Values estimated by a neural network for real and hypothetical materials (not first-principles results).

| formula | functional | remark | result |
|---|---|---|---|
| SrTiO3/PbHf0.25Ti0.75O3 heterostructure, pseudomorphic on BaSnO3(001) | an ML model of a dielectric-dependent hybrid + SOC | this method failed a lab check | CBM of PbHf0.25Ti0.75O3 relative to SrTiO3 -0.11 eV |
| BiIn0.75Lu0.25O3/PbTiO3 on Ba0.5Ca0.5HfO3(001) | an ML model of a dielectric-dependent hybrid + SOC | this method failed a lab check | CBM of PbTiO3 relative to BiIn0.75Lu0.25O3 -1.05 eV |
| β-Al1.25In0.5Ga0.25O3/β-Al0.75In0.25GaO3 on β-Al0.25Ga1.75O3(001) | an ML model of a dielectric-dependent hybrid + SOC | this method failed a lab check | CBM of β-Al0.75In0.25GaO3 relative to β-Al1.25In0.5Ga0.25O3 0.02 eV |
| KSbO3/SrZrO3 heterostructure, pseudomorphic on SrZrO3(001) | an ML model of a dielectric-dependent hybrid + SOC | this method failed a lab check | CBM of SrZrO3 relative to KSbO3 3.95 eV |
| β-(Al0.375Ga0.625)2O3/β-Al0.5In0.25Ga1.25O3 heterostructure, pseudomorphic on β-Al0.5In0.5GaO3(010) | an ML model of a dielectric-dependent hybrid + SOC | this method failed a lab check | CBM of β-Al0.5In0.25Ga1.25O3 relative to β-Al0.75Ga1.25O3 -0.46 eV |
| β-In0.25Ga1.75O3/β-In0.5Ga1.5O3 on β-AlIn0.25Ga0.75O3(−201) | an ML model of a dielectric-dependent hybrid + SOC | this method failed a lab check | CBM of β-In0.5Ga1.5O3 relative to β-In0.25Ga1.75O3 -0.12 eV |
| SrSn0.25Ti0.75O3/SrZrO3 heterostructure, pseudomorphic on La0.5Y0.5Sc0.5Lu0.5O3(001) | an ML model of a dielectric-dependent hybrid + SOC | this method failed a lab check | CBM of SrZrO3 relative to SrSn0.25Ti0.75O3 1.72 eV |
| SrHf0.75Ge0.25O3/SrHf0.75Ti0.25O3 heterostructure, pseudomorphic on KTaO3(001) | an ML model of a dielectric-dependent hybrid + SOC | this method failed a lab check | CBM of SrHf0.75Ti0.25O3 relative to SrHf0.75Ge0.25O3 -1.48 eV |
| SrSnO3/La0.5Y0.5ScO3 heterostructure, pseudomorphic on PrScO3(001) | an ML model of a dielectric-dependent hybrid + SOC | this method failed a lab check | CBM of La0.5Y0.5ScO3 relative to SrSnO3 2.62 eV |
| BaZrO3/CaSnO3 heterostructure, pseudomorphic on GdScO3(001) | an ML model of a dielectric-dependent hybrid + SOC | this method failed a lab check | CBM of CaSnO3 relative to BaZrO3 -0.72 eV |
| La0.5Bi0.5Al0.25Sc0.75O3/La0.5Bi0.5Al0.25In0.75O3 heterostructure, pseudomorphic on NaNbO3(001) | an ML model of a dielectric-dependent hybrid + SOC | this method failed a lab check | CBM of La0.5Bi0.5Al0.25In0.75O3 relative to La0.5Bi0.5Al0.25Sc0.75O3 0.19 eV |
| KNbO3/LaAl0.5Sc0.5O3 heterostructure, pseudomorphic on BaSn0.5Ge0.5O3(001) | an ML model of a dielectric-dependent hybrid + SOC | this method failed a lab check | CBM of LaAl0.5Sc0.5O3 relative to KNbO3 3.23 eV |
| β-Al0.5In0.25Ga1.25O3/β-AlGaO3 heterostructure, pseudomorphic on β-AlIn0.25Ga0.75O3(−201) | an ML model of a dielectric-dependent hybrid + SOC | this method failed a lab check | CBM of β-AlGaO3 relative to β-Al0.5In0.25Ga1.25O3 0.56 eV |
| β-(Al0.375Ga0.625)2O3/β-Al1.25In0.5Ga0.25O3 heterostructure, pseudomorphic on β-Al0.5Ga1.5O3(001) | an ML model of a dielectric-dependent hybrid + SOC | this method failed a lab check | CBM of β-Al1.25In0.5Ga0.25O3 relative to β-Al0.75Ga1.25O3 -0.24 eV |
| β-(Al0.125Ga0.875)2O3/β-Al0.25In0.5Ga1.25O3 heterostructure, pseudomorphic on β-Ga2O3(001) | an ML model of a dielectric-dependent hybrid + SOC | this method failed a lab check | CBM of β-Al0.25In0.5Ga1.25O3 relative to β-Al0.25Ga1.75O3 -0.39 eV |
| LaScO3/AgTa0.5Nb0.5O3 on Ba0.5Pb0.5TiO3(001) | an ML model of a dielectric-dependent hybrid + SOC | this method failed a lab check | CBM of AgTa0.5Nb0.5O3 relative to LaScO3 -2.87 eV |